Ir3MgSc2 (space group Cmmm, #65) by ML-r²SCAN → DOS at E_F 0.293 per eV per atom
Rb3Y3As2S6 (space group P213) by ML-r2SCAN+rVV10 → transverse speed of sound 2.19 km/s
AuInFeTi (space group F-43m, #216) by ML-r²SCAN → phonon free energy F_ph(200 K) -2.9 meV/atom
Ba2OS (space group Pmn21, #31) by ML-r2SCAN+rVV10 and r2SCAN → energy harvesting figure of merit in the optimum orientation 4.06 GPa
Ac2GeSe4 (space group P42/mnm, #136) by ML-r2SCAN and r2SCAN+rVV10 → highest infrared-active longitudinal optical mode frequency 218 cm-1
Zn9Au2Sr (space group P6/mmm, #191) by ML-r²SCAN → phonon free energy F_ph(298 K) -49 meV/atom
Ag2SrO2 (space group I41/amd, #141) by ML-r²SCAN → electronic polarisability 12.0 Å³ per formula unit
Li4Y3As3O13 (space group P21/c) by ML-HSE → Δn 0.031
Tl3OAt (space group P63/mmc, #194) by ML-r2SCAN with spin–orbit coupling → r2SCAN-calculated gap including spin-orbit effects 0.97 eV
ZnMn2 (space group I4/mmm, #139) by ML-r²SCAN → color coordinate L* 76.6
La2Eu3H5F6 (space group P-3m1) by ML-r²SCAN → spin polarisation of the current 85 %
CuFe2LiRbF10 (space group Ia-3, #206) by ML-r2SCAN+U → highest long-wavelength LO phonon frequency ω_LO 607 cm-1